Machine-learning estimates, not calculations

wurtzite GaN, complex formed by an Y atom occupying a Ga lattice site and a Li atom occupying a Ga lattice site by ML-DFT-HSE06 (remark: shallow levels aren't counted) -> donor level (0/+) below Ec 3.09 eV
θ-Al2O3, complex formed by an interstitial Mn atom and a F atom occupying an O lattice site by surrogate DFT-HSE06 (remark: shallow levels aren't counted) -> donor level (0/+) below Ec 1.18 eV